Estimates, from a fitted model

# ML-estimated fundamental band gap [eV]; ML-estimated static dielectric constant; ML-estimated formation enthalpy [eV/atom]
H9IrP3Cl3 = 3.92 5.4 -0.44
In2AgTe3Cl = 1.38 13 -0.49
NaCdBO3 = 4.04 11 -2.11
MgIn2Se2S2 = 2.20 11 -0.98
SrMnSi0.75Ge0.25 = 0.45 22 -0.44
KTbTe4 = 0.92 14 -1.06
Ag2SrSnS4 = 1.59 13 -0.86
CrGa0.06Fe0.94Bi2O6 = 2.12 51 -1.66
Cs2Ge2HS7Yb = 2.61 9 -1.16
LaBe3P3 = 0.45 21 -0.82
Au2.94Cu0.06AsS4 = 1.20 14 -0.02
KHg2GaSe4 = 1.94 13 -0.65
TlGaO2 = 3.16 20 -1.57
KMn0.6Zn0.4Sb = 0.84 13 -0.44
Ni0.982Cr2.006Al0.0036Ga0.0004O4 = 2.86 11 -2.10
Tm4Ti(SO)4 = 0.97 24 -3.03
Ga3Te2.19Se0.81 = 1.55 11 -0.61
Sb2PbWO9 = 3.35 28 -1.71
ZnAsSe3 = 1.78 18 -0.36
Ba2PVTe2O11 = 3.18 12 -2.34
Ba2ZnSO6 = 5.51 13 -2.51
La0.65Bi1.35S3 (#12) = 1.07 54 -0.99
Ba1.94Mn0.06HgS5 = 2.13 12 -1.33
K6PSe5Cl = 2.65 7.1 -1.31
SrGa4S7 = 3.56 12 -1.22
CaSn0.3Ti0.7GeO5 = 3.52 41 -2.72
Bi0.9Dy0.1VO4 = 2.66 33 -2.06
Li2In1.9Ga0.1SiS6 = 3.62 9 -1.04
Fe2IrO4 = 0.84 16 -1.34
EuB0.6Al0.4As2 = 0.85 15 -0.77
GdSeCl = 2.80 13 -2.32
Zn0.85S0.9Ga0.15P0.1 = 2.88 9 -0.96